Machine-learning estimates for materials that may not exist.

According to ML-r²SCAN, Ni2CuMg (P4/mmm) has an ωp of 5.18 eV.
At the ML-r²SCAN level, RuRhPt₂ (P4mm) shows an ωp of 7.02 eV.
At the ML-r²SCAN level, Yb₇In₃Ga₁₄Ni₂₁Sn (P3m1) shows an ωp of 3.01 eV.
At the ML-r²SCAN level, Y₃Pd₂Zn (P3̄m1) shows an ωp of 4.52 eV.
At the ML-r²SCAN+rVV10 level, Hf3Ti2GeP2S4 (P-4) shows an ωp of 3.28 eV.
At the ML-r²SCAN level, Ce₃Ag₇Al₂ (R3̄m) shows an ωp of 2.93 eV.
According to ML-r²SCAN, Y₂Rh₅Ga₂As (P3m1) has an ωp of 3.39 eV.
At the ML-r²SCAN level, Ce₂Hf₄BiN₂ (P4/nmm) shows an ωp of 2.61 eV.
According to ML-r²SCAN, Sn6Pd13Pt13 (Immm) has an ωp of 3.19 eV.
At the ML-r²SCAN level, U₂IrPdAl₂ (P6̄m2) shows an ωp of 2.16 eV.
According to ML-r²SCAN, LaZrB₄ (Cmmm) has an unscreened plasma frequency ωp from the r²SCAN functional of 3.86 eV.
At the ML-r²SCAN level, Ta₄AlNiC₂ (P4̄m2) shows an ωp of 2.95 eV.